Estimated by a model fitted to DFT

Fm-3m Al(100) on Fd-3m PrMg2(111) by ML-r2SCAN+rVV10 → work of separation 2.13 J m⁻²
cubic perovskite SrMnO3(100)/trigonal BaZnO2(01-12) junction by ML-r2SCAN+rVV10 → work of separation 1.91 J m⁻²
Li(110) deposited on cubic perovskite-type SrMoO3(110) by ML-r2SCAN+rVV10 (remark: this method has passed no lab check, and failed one on pairs that react) → work of separation 1.61 J m⁻²
TiSi2(001) [Cmcm]/tetragonal Nb3Si2(100) junction by ML-r2SCAN+rVV10 → work of separation 3.97 J m⁻²